Estimates, from a fitted model

Columns: ML-estimated volume per atom [Å^3]; ML-estimated modulus of elasticity [GPa]; ML-estimated linear thermal expansivity [10⁻⁶/K]; ML-estimated highest zone-center phonon frequency [THz]; ML-estimated thermal conductivity κ [W/(cm K)]
F$_{10}$H$_2$PTl 12.93 17.7 27.0 58 0.0086
ReS3Cl11 26.3 15.2 28.6 17 0.0133
As$_4$Ba$_3$Ge$_2$ 30.5 59 12.8 8.1 0.0138
Ag$_2$RbS$_4$V 24.7 28.0 19.5 14 0.0053
B$_3$H$_{12}$La 10.88 27.4 19.8 77 0.0349
EuH3BrSO7 12.19 49.0 18.1 70 0.0202
AsHO$_4$Sr 13.11 80 13.9 52 0.0223
F$_4$S$_4$Sr$_4$Zn 19.55 85 16.7 13 0.0159
IrO$_8$Pb$_4$V 15.58 68 14.4 25 0.0104
Gd$_2$ILaMo$_2$O$_{10}$ 16.13 89 10.2 27 0.0182
MgO$_7$SmTe$_2$ 13.88 110 10.9 24 0.0152
Ho7HgI12 37.2 28.3 23.5 5.5 0.0058
Rb2TmCl4 33.5 23.8 29.8 7.3 0.0217
Zn$_{0.9}$Cd$_{0.1}$H$_4$N$_2$ 9.31 45.9 17.1 93 0.0364
AsGe$_2$Mo$_5$ 15.06 289 8.2 9.9 0.142
In4Rh2Br5 27.3 35.6 21.6 6.9 0.0088
cubic GdSn$_{13}$ (space group Fm-3c) 27.1 57 17.4 4.8 0.162
BrCe$_3$Hf$_2$Se$_8$ 25.6 72 13.0 7.3 0.0070
triclinic AgMg$_2$O$_{10}$V$_3$ (space group P-1) 12.43 104 8.4 28 0.0198
ErInNi (space group Pnma) 19.74 95 13.8 6.4 0.142
Ge$_4$LaN$_7$Sr 13.59 191 6.0 27 0.0393
CoCr$_2$Rb 23.5 43.5 20.8 10 0.080
GeHgTb 22.2 98 15.1 5.9 0.0435
Rb3GaAs2 35.9 21.4 28.6 7.9 0.0096
Er$_7$I$_{12}$In$_2$N 35.0 31.3 23.3 9.2 0.0057
H$_{24}$K$_6$Li$_2$MnS$_{36}$W$_6$ 20.0 18.8 24.2 51 0.0122
Cl$_4$Cs$_2$Ni 32.9 17.3 33.0 10 0.0072
Ca$_3$Sc$_2$Ge$_{2.8}$Si$_{0.2}$O$_{12}$ 12.19 181 7.8 26 0.0440
MgS$_2$Sn 21.8 65 14.5 9.8 0.0177
Ag$_2$F$_6$Fe$_2$Se 14.33 53 17.7 15 0.0094
Nd$_{0.75}$Ce$_{0.25}$B$_4$ 10.72 318 6.1 35 0.298
ClNaNbO$_5$P 15.20 66 15.7 35 0.0241